At the ML-r2SCAN+rVV10 level, Cs3Al2As3 [P2_1/m] shows an electron effective mass of 0.58 electron masses.
At the ML-DFT (r2SCAN) level, Zr2TiO6 [P-1] shows an electron effective mass of 5.7 electron masses.